# ML estimates for known or invented materials (not simulated directly)

Calculations on the interface of In0.0625Al0.9375As with GaAs0.375P0.625, coherently strained to (001)-oriented GaAs with ML-HSE06 with spin–orbit coupling (remark: this method failed a lab check) yield a VBO (first layer relative to the second layer) of -0.33 eV.
With ML-RPBE, we obtain for AuGaTe2(110) surface (space group P42/mbc, tetragonal) a DFT (RPBE) adsorption energy for O* of 1.60 eV.
With ML-r2SCAN, we obtain for the (11-23) surface of SrGeRuO6 (space group P-31c) an IP of 5.96 eV.
With ML-r2SCAN+rVV10, we obtain for Ba3CaS4 (space group Cmmm, orthorhombic) a m_h of 0.92 mₑ.
With ML-r2SCAN, we obtain for Na3LiBe2H8 (space group P-3m1, trigonal) a predicted electronic band gap of 5.31 eV.
Calculations on RbTaCl6(11-20) surface (space group R-3, rhombohedral) with an ML model of the study of adsorption in HSE06 (starting from r2SCAN's structures) yield an adsorption energy E_ads of H at the HSE06 level of 0.99 eV.
Calculations on V6GeSi(111) surface (space group Pm-3, cubic) with ML-r2SCAN yield a γ_surf of 2.54 J/m2.
With ML-r2SCAN+rVV10 with HSE06 band edges, we obtain for Fm-3m CaO(100) on P42/mnm FeGa3(101), fit 2 a VBO (film relative to the substrate) of -2.72 eV.
Calculations on I4mm BaSrTi2O6(110) [perovskite (100)] on Fm-3m KCl(100), fit 2 with ML-r2SCAN+rVV10 (remark: this method failed a lab check) yield a work of interfacial separation of 0.71 J/m2.
Calculations on LaAlTeO6(0001) surface (space group P312, trigonal) (from the bulk band edges) with ML-r2SCAN yield an IP of 4.81 eV.
Calculations on ZnCoGa (space group Imma) with ML-r2SCAN yield a shear modulus of 68 GPa.
Calculations on SrZnB2O5(221) surface (space group C2/c, monoclinic) with ML-r2SCAN yield a γ_surf of 0.69 J/m2.
With ML-r2SCAN, we obtain for Y2Ag2Mg3 (space group Cmcm, orthorhombic) an unscreened plasma frequency of 3.58 eV.
With ML-HSE06, we obtain for a francium antisite on the boron site (FrB) in FrNa2BS3 (space group Pmmn, orthorhombic) (remark: further charges may be stable) a (1+/0) CTL above the VBM of 0.74 eV.
With ML-r2SCAN with HSE06 band edges, we obtain for a vacancy on the yttrium sublattice (VY) in YGa6Sb3Se6 (space group P63mc, hexagonal) (growth conditions giving the lowest defect formation energy) (remark: further charges may be stable) a defect formation energy E^f for a mid-gap Fermi level of 1.60 eV.
With ML-r2SCAN, we obtain for Sc3MgGa (space group Cmcm, orthorhombic) a formation energy per atom of -0.30 eV per atom.